# Learned estimates of DFT results for known or invented materials (not calculations)

ML-r2SCAN+rVV10 run on NiAl(110) on La2O3(0001) (A-type sesquioxide structure) (remark: this method failed a lab check) finished: work of separation W_sep = 1.10 J/m²
ML-r2SCAN+rVV10 run on SrAl4Se4 (strontium aluminum selenide) in P-3m1 (remark: without LO-TO splitting) finished: ω_max(Γ) = 444 cm^-1
an ML model of the study of adsorption in HSE06+D4 (starting from r2SCAN's structures) run on TiPdAs (titanium palladium arsenide) in F-43m, (1 1 0) surface plane finished: energy of adsorption of nitrogen from D4-corrected HSE06 = -1.50 eV
ML-HSE06 run on AgInTiTe3 in P21/m finished: predicted E_gap = 0.24 eV
ML-r²SCAN run on amorphous Fe66B23Co11 (remark: a learned potential made the glass) finished: ρ = 7.43 g/cm³
ML-r2SCANh run on CaGa2Se4 (calcium gallium selenide) in Fddd finished: low-frequency dielectric constant = 11.0
ML-r²SCAN run on CoAl6Pb2 intermetallic in P-62m finished: K_0 = 68 GPa
ML-r²SCAN run on amorphous Si-Ti-O (cation ratio Si:Ti = 96:4) (remark: a learned potential made the glass) finished: formation energy = -2.92 eV atom⁻¹
ML-HSE06 run on Ba2Si3O8 in P21/c, Ga dopant on a Si site (remark: further charges may be stable) finished: E(0/+) - E_VBM = 0.44 eV
ML-PBEsol run on SrCrN3 in Cmcm, (010) surface finished: specific surface energy = 0.82 J/m²
ML-r²SCAN run on Mn8Al7CuSn16 in I4mm, Sn and Mn on each other's sites, charge: 0 finished: antisite pair formation energy (nearby sites) = 1.01 eV
ML-HSE06 run on Y3GaO6 (yttrium gallium oxide) in Cmc21, O self-interstitial (remark: further charges may be stable) finished: E(0/+) - E_VBM = 0.88 eV
ML-HSE06 run on Hg3BeTe4 (mercury beryllium telluride) in I-42m, Hg-on-Te antisite (remark: further charges may be stable) finished: E(−/0) - E_VBM = 0.82 eV
ML-r²SCAN run on Ca3AlN3 in P21/c finished: predicted E_gap = 3.01 eV
ML-PBEsol run on Gd4Nb3Si3Ge3 in P2/m finished: K_0 = 114 GPa
ML-r²SCAN run on AlPd5Cu4 intermetallic in P4/mmm finished: plasma frequency = 5.34 eV